Predictions of a model fitted to DFT for real and hypothetical materials:

With ML-r2SCAN+rVV10, we obtain for Ge3Te2S (space group P-3m1) an E<sub>form</sub> of -0.05 eV/atom.
With ML-HSE06 + SOC, we obtain for the Sn<sub>0.03125</sub>Si<sub>0.96875</sub>/Ge heterojunction, (001) orientation, at the in-plane lattice constant of Si<sub>0.75</sub>Ge<sub>0.25</sub> (remark: this method failed a lab check) a ΔE<sub>c</sub> (Ge relative to Si<sub>0.96875</sub>Sn<sub>0.03125</sub>) of 0.49 eV.
Calculations on the Ca–Te antisite pair in ordered CaSnTe<sub>1.5</sub>Se<sub>0.5</sub> (space group P2<sub>1</sub>/m, No. 11) (charge: 0) with ML-r2SCAN+rVV10 yield a swap energy ΔE<sub>swap</sub> for two nearby atoms of 4.21 eV.
With ML-r2SCAN+rVV10 with HSE06 band edges, we obtain for ZrO<sub>2</sub> (−111) (baddeleyite type) covered by Cu<sub>3</sub>Au (111) an n-type SBH of 1.62 eV.
Calculations on MgPGa (space group I4mm, No. 107) with ML-r2SCAN yield an estimated band gap E<sub>g</sub> of 0.00 eV.
Calculations on amorphous titanium-hafnium-boron (69 at.% Ti, 25 at.% Hf and 6 at.% B) with ML-r2SCAN (remark: a learned potential made the glass) yield a ΔE<sub>form</sub> of 0.05 eV/atom.
Calculations on intermetallic BaLuIr<sub>4</sub> (space group P-3m1, No. 164) with ML-r2SCAN yield an estimated band gap E<sub>g</sub> of 0.00 eV.
Calculations on Zn<sub>5</sub>SrBaTe<sub>3</sub>O<sub>8</sub> (space group P2<sub>1</sub>, No. 4) with ML-r2SCAN yield a static k value of 12.0.